Rough figures, taken from calculations and perturbed at random.

In approximate hybrid DFT (HSE06), the migration barrier E<sub>m</sub> in the [0 0 1] direction associated with interstitial Al (Al<sub>i</sub>) diffusion in Si<sub>3</sub>N<sub>4</sub> (P6<sub>3</sub>/m, β-phase, q=+1) is 0.3 eV.
Question: For diffusion of N-site O via N vacancies in Si<sub>3</sub>N<sub>4</sub> (P6<sub>3</sub>/m, β-phase, q=+2) (remark: At the highest saddle the closed shell isn't the lowest electronic state), what is the migration barrier E<sub>m</sub> in the [0 0 1] direction in approximate hybrid DFT (HSE06)? Answer: about 5.56 eV.
As for Mn migration by the interstitial mechanism in ZnSe (F-43m, zinc-blende, charge +2, unpaired electrons: 5), the E<sub>m</sub> (3D) with approximate hybrid DFT (HSE06) comes out at about 0.8 eV.
The short answer is that the approximate DFT (r2SCAN) migration barrier E<sub>m</sub> in the [0 0 1] direction for interstitial Cu (Cu<sub>i</sub>) diffusion in GeO<sub>2</sub> (P3<sub>1</sub>21, α-quartz, q=+2, unpaired electrons: 1) is 0.0 eV.
[approximate hybrid DFT (HSE06)] The ΔE<sub>m</sub> for migration in the (0 0 1) plane for interstitial Fe (Fe<sub>i</sub>) diffusion in SiC (P6<sub>3</sub>mc, 4H, q=0, unpaired electrons: 2) is about 2.3 eV.
With the approximate DFT (r2SCAN) functional, the E<sub>m</sub> (3D) for diffusion of B-site Hf via B vacancies in BAs (F-43m, zinc-blende, q=-2) (remark: In r2SCAN the search met a form with two or more host atoms on other elements' sites, 1.5 eV under the path's top; In r2SCAN, at the lowest form, the triplet lies only +0.37 eV from the closed shell before it relaxes, and it has a path only in the smaller cell) works out to about 3.11 eV.
Result for interstitial Sn (Sn<sub>i</sub>) diffusion in In<sub>2</sub>O<sub>3</sub> (Ia-3, bixbyite, q=+4) (remark: In r2SCAN a form with the displaced host atom further from the guest, or the host further rearranged, lies up to 0.9 eV below the lowest compact form; The r2SCAN search in 320 sites also met a path whose top is at only about 1.4 eV; The lowest form's or the saddle's largest moves, in the smaller cell and then in HSE06, add up to over 0.8 Å, so HSE06's value is less sure), approximate DFT (r2SCAN) level, E<sub>m</sub> (3D): 1.86 eV.
The value we adopt for the approximate hybrid DFT (HSE06) E<sub>m</sub> (3D) of In migration by the interstitial mechanism in Y2O3 (Ia-3, bixbyite, charge +3) is 0.81 eV.
